Estimated by a model fitted to DFT

crystal; space group; system; method; remark; (0/-) CTL above the VBM [eV]
wurtzite gallium mononitride; #186; niobium-on-gallium substitution neighboring a sodium-on-gallium substitution (NbGa–NaGa); ML-estimated HSE06; shallow levels aren't counted; 3.01